ML estimates:

| Formula | Symmetry | Theory | DOS at EF with SOC [per eV per atom] |
|---|---|---|---|
| Sr3Ir2Pd2Sn4 | Immm | ML-DFT-r2SCAN | 0.47 |
| NbGa3Cu5Pt | C2221 | ML-DFT-r2SCAN | 0.35 |
| Ta5Cr4Ni | P4/mmm | ML-DFT-r2SCAN | 0.7 |
| Sr8S5Ba | I-4 | ML-r2SCAN+rVV10 | 0.42 |
| tetragonal Pt4RuTa5 | P4/mmm | ML-DFT-r2SCAN | 0.7 |
| orthorhombic Rh2Pd12CuMg3La3 | Fmm2 | ML-DFT-r2SCAN | 0.53 |
| tetragonal Ga2CuPdSr | P4/nmm | ML-DFT-r2SCAN | 0.45 |
| orthorhombic Au4Rh8Ta28Hf35Ca5 | Cmmm | ML-DFT-r2SCAN | 0.9 |